Formula; Symmetry; Theory; Static relative permittivity
SrC2S2N2; R3c, no. 161; ML-DFT-r2SCAN; 7